amorphous As21Ge48Se31 / ML-r2SCAN+rVV10 (remark: a learned potential made the glass) / per-atom formation energy: -0.01 eV atom⁻¹
a-P0.56Ti0.23Mg0.17Zr0.04O2.11 / ML-r2SCAN+rVV10 (remark: a learned potential made the glass) / per-atom formation energy: -2.79 eV atom⁻¹
amorphous Al69Y31 oxynitride with 50% N / ML-r2SCAN+rVV10 (remark: a learned potential made the glass) / per-atom formation energy: -2.41 eV atom⁻¹
a-Si0.66Ta0.25Zr0.09O2.125 / ML-r2SCAN+rVV10 (remark: a learned potential made the glass) / per-atom formation energy: -3.02 eV atom⁻¹
a-Sn0.4Zn0.38W0.22O1.84 / ML-r2SCAN+rVV10 (remark: a learned potential made the glass) / per-atom formation energy: -1.85 eV atom⁻¹
amorphous Sn70Se30 oxynitride with 50% N / ML-r2SCAN+rVV10 (remark: a learned potential made the glass) / per-atom formation energy: -0.84 eV atom⁻¹
a-Bi0.57Al0.27Zn0.16O1.42 / ML-r2SCAN+rVV10 (remark: a learned potential made the glass) / per-atom formation energy: -1.86 eV atom⁻¹
Co0.7Fe0.15B0.15 metallic glass / ML-r²SCAN (remark: a learned potential made the glass) / per-atom formation energy: 0.04 eV atom⁻¹
a-Al0.44Zr0.36Si0.2O1.78 / ML-r2SCAN+rVV10 (remark: a learned potential made the glass) / per-atom formation energy: -3.32 eV atom⁻¹
a-Ga0.16Ge0.19Sb0.35S0.3 / ML-r2SCAN+rVV10 (remark: a learned potential made the glass) / per-atom formation energy: -0.18 eV atom⁻¹
amorphous Si86H8Al6 at 2.329 g/cm³ / ML-r2SCAN+rVV10 (remark: a learned potential made the glass) / per-atom formation energy: 0.23 eV atom⁻¹
a-In0.19Ge0.07Te0.74 / ML-r2SCAN+rVV10 (remark: a learned potential made the glass) / per-atom formation energy: -0.10 eV atom⁻¹